About these data: all values are estimated by a machine-learned model of the named method and are neither calculated nor measured. Some random noise has been added.

The table lists the ML-r2SCAN segregation energy per atom (most stable interface position minus a position inside the semiconductor) for substitutional Zn in the interfacial region of amorphous Hf0.6Mg0.4O1.6/Si(001) (remark: an idealized interface; a learned potential made the glass) as 0.1 eV.
Modelling the amorphous Dy2O3/SiGe(001) heterointerface hosting the Al interstitial (remark: an idealized interface; a learned potential made the glass) with ML-r2SCAN, one finds that the segregation energy per atom (most stable interface position minus a position inside the semiconductor) is -4.9 eV.
The interfacial dopant segregation energy that ML-r2SCAN assigns to Co at an interstitial site at the plane of contact between W and Ge(001) (remark: an idealized interface) is -2.6 eV.
The ML-r2SCAN number for the bulk-to-interface segregation energy of the amorphous Sc0.9Al0.1O1.5/Si(001) heterointerface hosting Ge substituting for Si (remark: an idealized interface; a learned potential made the glass) is 0.0 eV.
Modelling ZnTe (F-43m) containing a single As atom replacing Zn and Bi substituting for Te as nearest neighbours with ML-HSE06, one finds that the pair binding energy (energy of the isolated neutral defects minus that of the neutral pair) is 1.99 eV.
ML-HSE06 binding energy (cost of moving the two defects far apart, all species neutral) for As on the Ge sublattice paired with C at a site normally held by O at nearest-neighbour distance in GeO2 (P3121): about 3.1 eV.
The ML-HSE06 prediction for the pair binding strength (energy by which the neutral pair lies below its separate neutral constituents) of substitutional Si on the O site paired with the Pt-on-Al substitution at nearest-neighbour distance in θ-Al2O3 is 4.78 eV.
